formula	method	remark	E-modulus [GPa]
amorphous Si83Co17 oxynitride with 80% N	ML-r2SCAN+rVV10	a learned potential made the glass	209
Ge–Si–Zr–O glass (12.3 at.% Ge, 11.3 at.% Si, 9.7 at.% Zr and 66.7 at.% O)	ML-r2SCAN+rVV10	a learned potential made the glass	68
Al–Si–Y–O–N glass (19.3 at.% Al, 12.3 at.% Si, 9.4 at.% Y, 41.2 at.% O and 17.7 at.% N)	ML-r2SCAN+rVV10	a learned potential made the glass	140
Hf–Zr–Al–B–O–N glass (18.7 at.% Hf, 9.2 at.% Zr, 6.9 at.% Al, 3.4 at.% B, 43.3 at.% O and 18.6 at.% N)	ML-r2SCAN+rVV10	a learned potential made the glass	152
amorphous Si51N49 at 2.384 g/cm³	ML-r2SCAN+rVV10	a learned potential made the glass	165
Zn–Sn–W–O glass (20.8 at.% Zn, 9.4 at.% Sn, 7.5 at.% W and 62.3 at.% O)	ML-r2SCAN+rVV10	a learned potential made the glass	87
amorphous Si53Al47 oxynitride with 35% N	ML-r2SCAN+rVV10	a learned potential made the glass	159
AsPSe glass (atomic ratio As:P:Se = 42:23:35)	ML-r2SCAN+rVV10	a learned potential made the glass	19.9